Approximate values from a learned model for materials that may not exist (not first-principles results):

When glassy Bi68Si12Se20 is calculated with ML-r2SCAN with HSE06's shift (remark: a learned potential made the glass; this method failed a lab check), the predicted Tauc band gap is 0.65 eV.
When glassy 67.7HfO2-26.5ZrO2-5.8Al2O3 (mol%) is calculated with ML-r2SCAN with HSE06's shift (remark: a learned potential made the glass; this method failed a lab check), the predicted Tauc band gap is 5.33 eV.
We ran ML-r2SCAN with HSE06's shift on amorphous Si71B29 oxynitride with 34% N (remark: a learned potential made the glass; this method failed a lab check) and found that its predicted Tauc band gap is 5.40 eV.
We ran ML-r2SCAN with HSE06's shift on glassy As5Te35S60 (remark: a learned potential made the glass; this method failed a lab check) and found that its predicted Tauc band gap is 1.00 eV.